ScBiTe (Pnma), (101) surface / ML-r2SCAN+rVV10 / ionization potential 4.37 eV
AlInTeO$_{6}$ (#64), (0 2 1) face / ML-DFT (r2SCAN) / ionization potential 7.29 eV